ML-DFT-r2SCAN gives crystalline NbTaC2 on amorphous Al2O3 (remark: a learned potential made the glass; this method failed a lab check) an effective work function (EWF) of 3.9 eV.
ML-DFT-r2SCAN gives Cr₃GaCu₅Rh₇ (space group Pmmm) a shear modulus of 83 GPa.
ML-r2SCAN+rVV10 predicts that the (211) surface of In2S (space group Pnma) has a vacuum work function of 4.0 eV.
ML-RPBE gives the (001) face of ordered Ba₂.₅Sr₀.₅Pt₂ (space group C2/m) a RPBE-calculated carbon adsorption energy ΔE_C* of 3.7 eV.
ML-r2SCAN+rVV10 gives CdNp₅Se₄ (space group R-3m) a shear modulus of 32 GPa.
ML-DFT-r2SCAN gives an isolated Ga impurity in bcc Ca a ΔH_sol (elemental solute reference) of -0.3 eV.
ML-r2SCAN+rVV10 with HSE06 band edges gives loellingite FeAs₂(010) deposited on trigonal Se(10-10) a valence band step from the substrate to the film of -0.4 eV.
ML-DFT-r2SCAN gives the Au–Sr antisite pair in Sr₈Au₂N (space group C2/m) (charge: 0) an energy cost of swapping two nearby atoms of 2.1 eV.
an ML model of a dielectric-dependent hybrid + SOC predicts that the AgTaO₃/CaZrO₃ heterojunction on PrScO₃(001) (remark: this method failed a lab check) has a conduction band step from the first layer to the second layer of 1.9 eV.
ML-DFT-r2SCAN gives La2CoNiSi4 (space group Amm2) a predicted band gap Eg of 0.0 eV.
ML-RPBE predicts that the (100) face of YNi₅B₂ (space group Immm) has a RPBE-calculated nitrogen adsorption energy ΔE_N* of -0.8 eV.
ML-DFT-r2SCAN gives the (30-31) face of ZrPd₅ (space group P6/mmm) a vacuum work function of 4.6 eV.